Estimated by a model fitted to DFT

crystal & method & remark & result \\
\hline
NiAl(110) deposited on NiSi(011) & ML-estimated r²SCAN+rVV10 & this method has passed no lab check, and failed one on pairs that react & ideal work of separation (W$_{sep}$) 2.96 J/m^2 \\
Au(001) deposited on TiAl-ended Ti$_3$AlC(111) & ML-estimated r²SCAN+rVV10 & this method has passed no lab check, and failed one on pairs that react & ideal work of separation (W$_{sep}$) 3.92 J/m^2 \\
cubic TbZn(110)/monoclinic TiO(20-1) & ML-estimated r²SCAN+rVV10 & - & separation work 2.29 J/m^2 \\
Pm-3m VRh3(100) on C2/m AlNbO4(20-1) & ML-estimated r²SCAN+rVV10 & this method failed a lab check: work of separation & separation work 1.22 J/m^2 \\
cubic SrO(100)/orthorhombic Cu$_2$HgSiS$_4$(010) & ML-estimated r²SCAN+rVV10 & - & separation work 0.42 J/m^2 \\
orthorhombic SnS(100)/hexagonal BeO(10-10) & ML-estimated r²SCAN+rVV10 & - & separation work 0.47 J/m^2 \\
orthorhombic Bi$_2$TeO$_6$(010)/tetragonal Bi$_2$OS$_2$(001) & ML-estimated r²SCAN+rVV10 & - & separation work 0.77 J/m^2 \\
tetragonal HfH$_2$(101)/cubic BaSnO$_3$(110) & ML-estimated r²SCAN+rVV10 & this method failed a lab check: work of separation & separation work 2.72 J/m^2 \\
cubic K(111)/orthorhombic TaIrTe$_4$(001) & ML-estimated r²SCAN+rVV10 & - & separation work 0.77 J/m^2 \\
orthorhombic MoGe$_2$(001)/tetragonal Ba$_2$OTe(001) & ML-estimated r²SCAN+rVV10 & this method failed a lab check: work of separation & separation work 0.69 J/m^2 \\
trigonal HfS$_2$(0001)/cubic Na$_2$Se(111) & ML-estimated r²SCAN+rVV10 & - & separation work 0.31 J/m^2 \\
Pnma PtGe(001) on Fm-3m LaSe(100) & ML-estimated r²SCAN+rVV10 & - & separation work 1.73 J/m^2 \\